Approximate values from a learned model for materials that may not exist.

## triclinic TaH₂₉C₃₁O₈ (space group No. 2)
ML-r²SCAN+rVV10 shifted to the HSE06 gap results
direct absorption onset at α = 1 μm⁻¹: 3.06 eV

## tetragonal VCO₄ (space group No. 88)
ML-r²SCAN shifted to the HSE06 gap results
direct absorption onset at α = 1 μm⁻¹: 3.21 eV

## monoclinic BaNbVO₂F₈ (space group No. 12)
ML-r²SCAN+rVV10 shifted to the HSE06 gap results
direct absorption onset at α = 1 μm⁻¹: 5.66 eV

## Ho2H2I3BrO2 (space group P21/m)
ML-r²SCAN+rVV10 shifted to the HSE06 gap results
direct absorption onset at α = 1 μm⁻¹: 4.06 eV

## CsTlCdCl4 (space group P21/m)
ML-r²SCAN+U+rVV10 shifted to the HSE06 gap results
direct absorption onset at α = 1 μm⁻¹: 4.94 eV

## tetragonal Na₂P₃ (space group No. 102)
ML-r²SCAN shifted to the HSE06 gap results
direct absorption onset at α = 1 μm⁻¹: 1.80 eV

## trigonal K₃Ag(SO₄)₂ (space group No. 164)
ML-r²SCAN shifted to the HSE06 gap results
direct absorption onset at α = 1 μm⁻¹: 6.62 eV

## monoclinic Ag₂Zn₂SiO₅ (space group No. 5)
ML-r²SCAN shifted to the HSE06 gap results
direct absorption onset at α = 1 μm⁻¹: 2.35 eV

## monoclinic Sr₃CuTiO₆ (space group No. 15)
ML-r²SCAN shifted to the HSE06 gap results
direct absorption onset at α = 1 μm⁻¹: 3.72 eV

## triclinic Cs₂TlVCl₆ (space group No. 2)
ML-r²SCAN+U+rVV10 shifted to the HSE06 gap results
direct absorption onset at α = 1 μm⁻¹: 2.89 eV

## orthorhombic Ca₄As₃ (space group No. 55)
ML-r²SCAN+rVV10 shifted to the HSE06 gap results
direct absorption onset at α = 1 μm⁻¹: 1.67 eV

## LuHf2ZrN5 (space group Cmcm)
ML-r²SCAN shifted to the HSE06 gap results
direct absorption onset at α = 1 μm⁻¹: 1.72 eV